- ML SnS on a VSe₂ electrode: ML-r²SCAN+rVV10 unrelaxed work of separation 0.37 J/m²
- face-centered cubic Au(111) with a rhombohedral NaInS₂(10-14) overlayer, coincidence cell 4: ML-r²SCAN+rVV10 (remark: this method failed a lab check) work of separation 0.91 J/m²
- ZnLi₂GeS₄(101) surface [Pmn2₁], from the bulk band edges: ML-HSE06 ionization potential 6.65 eV
- MgS0.5Se0.5/GaAs on In0.25Ga0.75As(001): ML-HSE06 with spin–orbit coupling (remark: this method failed a lab check) hole barrier from the first layer into the second -2.10 eV
- IrIn₃Nb₃YO₁₄ [P-1]: ML-r2SCAN (remark: without LO-TO splitting) highest zone-center phonon frequency 810 cm⁻¹
- LaYMg2In2Se8 [C2/c]: ML-r²SCAN+rVV10 formation energy -1.44 eV per atom
- amorphous Hf73Sc12Zr10Si5 oxide: ML-r²SCAN with HSE06's shift (remark: a learned potential made the glass; this method failed a lab check) estimated Tauc gap 5.43 eV
- amorphous Te₀.₅Ta₀.₅O₂.₂₅: ML-r2SCAN (remark: a learned potential made the glass) static dielectric constant 21.2
- trigonal MgAl₂C₂(0001) with a rhombohedral GeSb₂Te₄(0001) overlayer, coincidence cell 2: ML-r²SCAN+rVV10 (remark: this method failed a lab check) work of separation 0.41 J/m²
- ScSiS₂ [P2/c]: ML-r2SCAN plasma frequency 2.48 eV
- ZnSiO₃ [R-3], Li substituting for Zn: ML-HSE06 (remark: further charges may be stable) transition level above valence band (0/-1) 0.52 eV
- ordered Mg₀.₂₅Hg₀.₂₅Cd₀.₅S [I-42m], Ni substituting for Mg, in the growth that favours it most: ML-r²SCAN+rVV10 with HSE06 band edges (remark: further charges may be stable) formation energy with Fermi level in mid gap 0.48 eV
- AcKAt₂H₄ [Cmcm]: ML-r²SCAN+rVV10 mean electron effective mass 0.64 electron masses
- IrRhFeGe [I-4m2]: ML-r2SCAN estimated band gap 0.00 eV
- ML SnS₂ on a Zn(0001) electrode: ML-r²SCAN+rVV10 with HSE06 band edges (remark: this method failed a lab check) electron barrier 0.16 eV
- ordered AcGa₀.₅Al₀.₅O₃ [Fm-3m], at 300 K: ML-r2SCAN isotopically pure lattice thermal conductivity 8.2 W/(m K)
- Fm-3m Au(100) on R3c LiNbO3(11-20): ML-r²SCAN+rVV10 with HSE06 band edges (remark: this method failed a lab check) electron barrier 1.09 eV
- NaTaWN4 [Cc]: ML-r²SCAN+rVV10 mean electron effective mass 0.93 electron masses
- crystalline CrC deposited on a-HfSiO₄, with 7 interfacial O atoms per nm²: ML-r2SCAN (remark: a learned potential made the glass; this method failed a lab check) effective work function 4.96 eV
- amorphous Y₀.₇Hf₀.₁₄Ta₀.₁₂Sc₀.₀₄O₁.₆₉: ML-r²SCAN with HSE06's shift (remark: a learned potential made the glass; this method failed a lab check) estimated Tauc gap 5.18 eV
- amorphous Zr53Si47 oxynitride with 11% N: ML-r²SCAN with HSE06's shift (remark: a learned potential made the glass; this method failed a lab check) estimated Tauc gap 4.49 eV
- Rb2LaP2O6 [C2/m]: ML-r2SCAN mean electron effective mass 3.2 electron masses
- Mo₆Tl₂Se₁₂S₁₅ [P-3]: ML-r2SCAN shear modulus 9.7 GPa
- CdSe/CdTe₀.₈₇₅S₀.₁₂₅ heterojunction on a (110) CdTe substrate: ML-HSE06 with spin–orbit coupling (remark: this method failed a lab check) hole barrier from the first layer into the second -0.43 eV